1. amorphous Si37S33As11Ga11Te8: an ML model of a learned potential density 3.11 g/cm³
2. YNiRh2Ga4 (space group R-3m): ML-r2SCAN meta-GGA bulk modulus 127 GPa